Estimates, from a fitted model

For each compound: ML-estimated Debye temperature θ_D [K]; ML-estimated formation energy [eV/at.]
HgTmPSe: 202 -1.05
SnAg2BaTe4: 142 -0.64
V2CrZn: 411 -0.09
BaLi2Cd2Si2: 278 -0.32
Ge3HgO: 199 -0.37
BaSi2Ir: 273 -0.73
Cu0.92Ni0.3105Co1.7595S4 (space group Fd-3m, no. 227): 364 -0.51
CsAs2Ru2: 217 -0.47
Ni3ScO: 390 -1.12
In2PdBa: 190 -0.66
YSrKSi2O7: 476 -3.34
Bi2PtCu: 170 -0.21
Tm0.6Al0.4As: 286 -1.14
Pr2Ti2O7: 500 -3.62
MoTa7Eu3: 185 0.06
Cu4SnSm (space group F-43m, no. 216): 306 -0.34
SrGa3Pt: 255 -0.69
Ta1.03S0.02Se1.98 (space group P-6m2, no. 187): 200 -0.90
CaSb3 (space group P4/mmm, no. 123): 192 -0.52
Ba2CuTe0.09Mo0.91O6: 356 -2.39
InPtNb: 292 -0.53
Sr8Ga27.29Si18.71: 323 -0.27
PrRhSi (space group Pnma): 244 -0.99
V4SnS8: 350 -1.00